KCrAs$_2$Se$_3$S$_3$O (No. 5); ML-r2SCAN+rVV10; electron band mass 1.9 m_e
DyZn$_6$As$_9$ (No. 42); ML-r2SCAN; electron band mass 0.28 m_e
Y2O2ICl (P43212); ML-r2SCAN+rVV10; electron band mass 1.6 m_e
Na$_4$SnBi$_4$PbO$_{12}$ (No. 122); ML-r2SCAN; electron band mass 0.9 m_e